A fitted model's guesses

Task: estimate the ML-HSE06 + SOC result for In0.1875Al0.8125Sb/Al0.875Ga0.125Sb on GaSb(001) (remark: this method failed a lab check).
Answer: VBO (first layer relative to the second layer) 0.09 eV

Q: What does ML-HSE06 give for P on S's site in CuInSiS4 (I-4) (remark: further charges may be stable)?
A: The transition level ε(+1/0) measured from the VBM is 0.28 eV.

Q: What does ML-r²SCAN give for Na₃LaMgBi₂As₄ (P-3m1) (temp. 300 K)?
A: The lattice thermal conductivity κ_pure of isotopically pure material is 1.23 W m-1 K-1.

Q: What does ML-r²SCAN give for the Er₂SnAl₃ (11-23) surface (R-3m)?
A: The surface energy γ is 1.22 J/m^2.

Task: estimate the ML-HSE06 + SOC result for In0.1875Al0.8125As/Cd0.25Zn0.75S on In0.25Al0.75Sb(110) (remark: this method failed a lab check).
Answer: CBO (second layer relative to the first layer) -0.50 eV

Q: What does an ML model of a dielectric-dependent hybrid + SOC give for the interface of β-Al₀.₂₅In₀.₂₅Ga₁.₅O₃ with β-Al₀.₇₅Ga₁.₂₅O₃, pseudomorphic on β-AlIn₀.₂₅Ga₀.₇₅O₃(010) (remark: this method failed a lab check)?
A: The VBO (first layer relative to the second layer) is 0.00 eV.

Task: estimate the ML-r²SCAN result for amorphous Si₈₈O₁₂ (at.%, ρ = 2.261 g/cm³) (remark: a learned potential made the glass).
Answer: static k value 14.7

Task: estimate the ML model of a dielectric-dependent hybrid + SOC result for Sr0.5Pb0.5TiO3/NaTa0.5Sb0.5O3 on SrTiO3(001) (remark: this method failed a lab check).
Answer: VBO (first layer relative to the second layer) 1.79 eV

Task: estimate the ML-r²SCAN result for Zr₃NbCo₄B₈ (Pm).
Answer: ΔEf -0.67 eV/atom

Q: What does ML-r2SCAN+rVV10 give for Cs4PCl3 (P21)?
A: The incompressibility is 14.6 GPa.

Task: estimate the ML-r2SCAN+rVV10 result for Ca₂NiGa (R3m).
Answer: elastic shear modulus 9.9 GPa

Q: What does ML-r2SCAN+U+rVV10 give for (NH₄)₂V(NH₃)Br₅ (Pnma)?
A: The ΔEf is -0.69 eV/atom.